Machine-learning estimates, not calculations

## P63/mmc Tc(0001) on Pm-3m Sc3InN(111)
surrogate r2SCAN+rVV10 results
interfacial work of separation: 3.97 J m⁻²

## face-centered cubic platinum(111) on orthorhombic AlInN2(010) [wurtzite (10-10)]
surrogate r2SCAN+rVV10 results
remark: this method failed a lab check: work of separation
interfacial work of separation: 2.69 J m⁻²

## hexagonal zirconium(0001) on tetragonal copper indium diselenide (101)
surrogate r2SCAN+rVV10 results
remark: this method failed a lab check: work of separation
interfacial work of separation: 2.87 J m⁻²

## Pnma Sr2Ge(100) on P63mc GaN(10-10)
surrogate r2SCAN+rVV10 results
interfacial work of separation: 1.58 J m⁻²